## junction between AlAs1−xSbx (x = 0.1875) and ZnxMg1−xS (x = 0.1875), coherently strained to (001)-oriented GaAs
ML-HSE06+SOC results
remark: this method failed a lab check
conduction band offset of Zn0.1875Mg0.8125S with respect to AlAs0.8125Sb0.1875: 0.19 eV

## crystalline Os3ZrN4 in contact with a-Al2O3
ML-r2SCAN results
remark: a learned potential made the glass
unrelaxed W_sep: 1.32 J/m^2

## β-Al0.5Ga1.5O3/β-Al0.25In0.25Ga1.5O3 on β-Al0.25Ga1.75O3(001)
an ML model of a dielectric-dependent hybrid+SOC results
remark: this method failed a lab check
conduction band offset of β-Al0.25In0.25Ga1.5O3 with respect to β-Al0.5Ga1.5O3: -0.40 eV

## MgCd2ZnTe4 (I-4), substitutional vanadium impurity at the Zn site, at the allowed chemical potentials that minimize its formation energy
ML-r²SCAN+rVV10 with HSE06 band edges results
remark: further charges may be stable
formation energy with the Fermi level at midgap: 1.08 eV

## amorphous As90Pb10 oxide
ML-r²SCAN+rVV10 results
remark: a learned potential made the glass
formation energy per atom (E_form): -1.41 eV/atom

## CdAlSbTe (P2/c)
ML-r2SCAN results
rigidity modulus: 20.0 GPa

## LaPO4(001) with a Be(0001) overlayer
ML-r²SCAN+rVV10 with HSE06 band edges results
n-type barrier height: 3.39 eV

## Ac2TeSe2(0001) slab (R-3m), from the bulk band edges
ML-HSE06 results
E_vac − E_VBM: 6.52 eV

## copper niobate (P1)
ML-r2SCAN results
formation energy: -2.40 eV/atom

## LiB24N24 (P2/m)
ML-r2SCAN results
rigidity modulus: 98 GPa

## Cs3Be18As9P8 (Imm2)
ML-HSE06 results
predicted energy band gap: 0.75 eV

## junction between SrZrO3 and BaxCa1−xTiO3 (x = 0.5), coherently strained to (001)-oriented SrHf0.5Ti0.5O3
an ML model of a dielectric-dependent hybrid+SOC results
remark: this method failed a lab check
conduction band offset of Ba0.5Ca0.5TiO3 with respect to SrZrO3: -1.82 eV

## junction between ZnSe and InAs1−xPx (x = 0.1875), coherently strained to (001)-oriented GaAs
ML-HSE06+SOC results
remark: this method failed a lab check
valence band offset of ZnSe with respect to InAs0.8125P0.1875: -1.11 eV

## amorphous La0.73Ca0.27O0.99N0.25
ML-r2SCAN results
remark: a learned potential made the glass
low-frequency dielectric constant: 24.4

## LiYSiO4 (P2_1/c)
ML-HSE06 results
static relative permittivity: 8.8

## Li4MgZn2S5 (P-4m2)
ML-HSE06 results
predicted energy band gap: 3.84 eV

## Ni2Te3 (R-3)
ML-r2SCAN results
intrinsic resistivity at 300 K: 39.9 μΩ cm

## Ba2NdSbO6 (R-3), interstitial H
ML-HSE06 results
remark: further charges may be stable; 4f levels left out
(+1/0) defect level above the top of the valence band: 4.28 eV

## MnPd (P4/mmm), neutral Mn vacancy, Mn-rich
ML-r2SCAN results
formation energy: 1.99 eV

## Ga2SiS(101) slab (I-42d), from the bulk band edges
ML-HSE06 results
E_vac − E_VBM: 5.29 eV

## Hf2W3Co(10-17) slab (R-3m)
ML-r2SCAN results
specific surface energy: 3.00 J/m^2

## In0.8125Ga0.1875As0.5625P0.4375/Hg0.625Zn0.375Se on InP(001)
ML-HSE06+SOC results
remark: this method failed a lab check
conduction band offset of Hg0.625Zn0.375Se with respect to In0.8125Ga0.1875As0.5625P0.4375: -0.55 eV

## triuranium octaoxide (Pmma)
ML-r2SCAN results
bulk elastic modulus: 159 GPa

## La7ScV8O8N16(01-1) slab (P1)
ML-r2SCAN results
specific surface energy: 1.23 J/m^2